compound & symmetry & theory & result \\
\hline
LaSrAu3 & Cmcm & ML-DFT (r2SCAN) & ε$_{2}$^inter(1.25 eV) 21 \\
As$_{2}$CuO$_{4}$ & #64 & ML-DFT (r2SCAN) & hole effective mass along the c axis 2.0 m₀ \\